These calculated values have been blurred a little, so none is exact

## rhombohedral LiTaO<sub>3</sub> in R3c, ruthenium hopping between interstitial positions, 4+ charge state, unpaired electrons: 2
approximate hybrid DFT (HSE06) results
remark: In r2SCAN the search met a form with two or more host atoms on other elements' sites, 1.9 eV under the path's top
3D migration barrier: 2.73 eV

## Al2O3 in R-3c, Ga migration by the interstitial mechanism, corundum, charge +3
approximate DFT (r2SCAN) results
3D migration barrier: 2.23 eV

## La2O3 in P-3m1, Mn migration by the interstitial mechanism, hexagonal, charge +2, unpaired electrons: 5
approximate DFT (r2SCAN) results
remark: The lowest form's or the saddle's largest moves, in the smaller cell and then in HSE06, add up to over 0.8 Å, so HSE06's value is less sure
migration barrier in the (0 0 1) plane: 0.47 eV

## diamond-cubic C in Fd-3m, migration of the Si<sub>C</sub>–V<sub>C</sub> pair, 2- charge state
approximate DFT (r2SCAN) results
3D migration barrier: 7.27 eV

## AlAs, chromium hopping between interstitial positions, 1+ charge state, unpaired electrons: 5
approximate DFT (r2SCAN) results
3D migration barrier: 0.84 eV

## bixbyite In<sub>2</sub>O<sub>3</sub> in Ia-3, tantalum hopping between interstitial positions, 5+ charge state
approximate hybrid DFT (HSE06) results
remark: In r2SCAN a form with the displaced host atom further from the guest, or the host further rearranged, lies up to 1.2 eV below the lowest compact form
3D migration barrier: 1.9 eV